# Output of a DFT surrogate for possibly hypothetical materials

ML-r2SCAN+rVV10 run on amorphous Ge53Fe47 oxide (remark: a learned potential made the glass) finished: energy of formation = -1.88 eV atom⁻¹
ML-r2SCAN+rVV10 run on a-Si0.94Ge0.04Al0.02O1.99 (remark: a learned potential made the glass) finished: energy of formation = -2.92 eV atom⁻¹